Machine-learning estimates, not calculations

Q: What does surrogate r2SCAN give for the interstitial Pd atom in charge state +4 in LaAlO3 (rhombohedral)?
A: The rate-limiting migration barrier is 2.8 eV.

Task: estimate the ML-predicted r2SCAN result for vacancy-assisted C on Au sites (with V_Au) in Au (fcc).
Answer: migration barrier 0.32 eV